ML estimates for materials that may not exist (not simulated directly):

## β-AlGa0.5In0.5O3/β-Al0.75In0.5Ga0.75O3 on β-In0.25Ga1.75O3(001)
an ML model of a dielectric-dependent hybrid+SOC results
remark: this method failed a lab check
valence band offset ΔE_v (positive if lower in β-Al0.75In0.5Ga0.75O3): -0.09 eV

## ScNi2Ga on AlSb(001)
ML-r2SCAN with HSE06 band edges results
remark: this method failed a lab check
n-type barrier height: 0.69 eV

## GaAs/Al0.4375Ga0.5625P0.5625Sb0.4375 on AlAs0.75Sb0.25(001)
ML-HSE06+SOC results
remark: this method failed a lab check
valence band offset ΔE_v (positive if lower in Al0.4375Ga0.5625P0.5625Sb0.4375): 0.06 eV

## Zn0.37Sn0.38Si0.25O1.63 glass
ML-r²SCAN results
remark: a learned potential made the glass
static relative permittivity: 11.3

## high-temperature La2WO6, Cl at the O position
ML-HSE06 results
remark: further charges may be stable
(+/0) thermodynamic transition level above the valence band edge: 3.48 eV

## KAgReCl6 (P-31c), Zr at the K position
an ML model of the study of a defect (r2SCAN+rVV10, against HSE06's band edges) results
remark: further charges may be stable
defect formation enthalpy at mid-gap E_F under the growth conditions most favourable to the defect: 3.56 eV

## Hg3GeS2F6 (P2_1/m)
ML-r2SCAN+rVV10 results
effective mass (holes): 2.53 m_e

## Mg3ZnS4 (P-43m), S on Zn's site
ML-r2SCAN with HSE06 band edges results
remark: further charges may be stable
(+/0) thermodynamic transition level above the valence band edge: 1.02 eV

## Ca2CuAl7 (P-4m2)
ML-r²SCAN results
free-carrier plasma frequency: 4.21 eV

## Hf0.86Y0.14O1.93 glass
ML-r2SCAN with HSE06's shift results
remark: a learned potential made the glass; this method failed a lab check
predicted Tauc gap energy E_T: 5.49 eV

## Fm-3m LaSe(100) on I-42d AgGaTe2(110)
ML-r2SCAN+rVV10 with HSE06 band edges results
remark: this method failed a lab check
n-type barrier height: 0.39 eV

## Tl3In18Co4Ge2 (C2/m)
ML-r2SCAN+rVV10 results
free-carrier plasma frequency: 2.96 eV